A fitted model's guesses for real and hypothetical materials (not first-principles results):

Crystal	Space group	System	Theory	Remark	Result
Bi$_2$Cr$_7$Na$_7$Se$_9$S$_8$	R3m, rhombohedral	-	ML-r2SCAN+rVV10 and r2SCAN	-	hole polaron effective mass 2.09 m_e
Na2HfSiO5	P212121	-	ML-r²SCAN	-	energy of cohesion 6.02 eV per atom
PtBa$_5$Ge$_2$	Pbam, orthorhombic	-	ML-r²SCAN	-	atomisation energy per atom including spin-orbit effects 3.51 eV per atom
C12H8Cl2N4Cd	Fdd2	-	ML-r2SCAN+rVV10 shifted to the HSE06 gap	-	absorption coefficient at 589 nm from direct transitions 0.0 per μm
MnHoPS	P2$_1$/m, monoclinic	-	ML-r2SCAN with spin–orbit coupling	-	conduction-band spin splitting Δ$_c$ 0.0 meV
RuGa$_2$Se$_3$	P4/nbm, tetragonal	-	ML-r2SCAN+rVV10	-	energy of cohesion 3.87 eV per atom
Sb3CuGeO7	P63	-	ML-r2SCAN shifted to the HSE06 gap	-	ordinary-ray index of refraction at a wavelength of 589 nm 2.21
ordered Cd$_{0.5}$Zn$_{0.5}$Se	R3m, rhombohedral	point defect Se$_\text{Cd}$, optimal growth conditions for forming the defect	ML-r2SCAN+rVV10 with HSE06 band edges	further charges may be stable	defect formation energy at the valence band maximum (q = +2) 1.01 eV
PtRhNiSc	Pmmm, orthorhombic	-	ML-r²SCAN	-	R(550 nm) 54.2 %
NaAg3BiAs3F16	C2/c	-	ML-r²SCAN	-	estimated band gap volume deformation potential 0.94 eV
C$_{18}$H$_{17}$N$_3$	P$\bar{1}$, triclinic	-	ML-r2SCAN+rVV10	-	highest long-wavelength LO phonon frequency ω$_{LO}$ 3345 cm⁻¹
hexagonal Mg(0001) with an α-Ti$_2$Se(010) overlayer	-	-	ML-r2SCAN+rVV10	-	junction contact potential -0.09 eV